These calculated values have been blurred a little, so none is exact.

[approximate r²SCAN] The migration barrier (along [0 0 1]) for Sn diffusing interstitially in tetragonal ZrSiO4 (zirconium orthosilicate) (I41/amd, zircon-type, q=+4) (remark: In r2SCAN a form with the displaced host atom further from the guest, or the host further rearranged, lies up to 0.6 eV below the lowest compact form) is about 0.57 eV.
Note on P migration by the vacancy mechanism in NiSi (Pnma, orthorhombic, on Si's site, paired with a vacancy of Si): migration barrier (at least along [0 1 0]) with approximate r²SCAN is about 1.6 eV.
The short answer is that the approximate HSE migration barrier (in all three dimensions) for Cr diffusing interstitially in rhombohedral LaAlO3 (LAO) (R-3c, rhombohedral, q=+2, unpaired electrons: 4) is 1.40 eV.
In approximate r²SCAN, the migration barrier (in all three dimensions) associated with Sb diffusing interstitially in rhombohedral LaAlO3 (LAO) (R-3c, rhombohedral, q=+1) (remark: r2SCAN's barrier changed by -0.58 eV from the smaller supercell to the larger, so it may not be converged in the cell's size; The lowest form's or the saddle's largest moves, in the smaller cell and then in HSE06, add up to over 0.8 Å, so HSE06's value is less sure) is 2.0 eV.
With the approximate r²SCAN functional, the migration barrier (in all three dimensions) for Pt diffusing interstitially in cubic GeSi (F-43m, ordered zinc-blende, q=0) works out to about 0.7 eV.
The migration barrier (in all three dimensions) for Ag migration by the interstitial mechanism in ZrO2 (P21/c, monoclinic, charge +1), according to approximate HSE, is 2.5 eV.
The approximate r²SCAN migration barrier (in all three dimensions) for diffusion of Ir-site In via Ir vacancies in cubic Ir (iridium) (Fm-3m, fcc) is 2.6 eV.
The approximate HSE functional places the migration barrier (within the (0 0 1) plane) for Fe migration by the interstitial mechanism in BN (P63/mmc, hexagonal, charge +1, unpaired electrons: 3) at 0.49 eV.
The short answer is that the approximate r²SCAN migration barrier (along [1 0 0]) for Cr migration by the interstitial mechanism in HfZrO4 (Pc, ordered ferroelectric, charge 0, unpaired electrons: 2) (remark: If the spin changes on the way, to 4 unpaired electrons, the barrier in r2SCAN could be as low as 1.94 eV; If the spin changes on the way, to 4 unpaired electrons, the barrier in HSE06 could be as low as 1.79 eV) is 2.5 eV.
Evaluating the migration barrier (in all three dimensions) for La diffusing interstitially in cubic Y2O3 (yttria) (Ia-3, bixbyite, q=+3) with approximate r²SCAN gives about 1.75 eV.
At the approximate r²SCAN level, the migration barrier (in all three dimensions) for O migration by the interstitial mechanism in InP (F-43m, zinc-blende, charge 0) is 2.6 eV.
Approximate HSE migration barrier (within the (0 0 1) plane) for Be diffusing interstitially in hexagonal WSe2 (tungsten diselenide) (P63/mmc, bulk 2H, q=+2): about 0.89 eV.
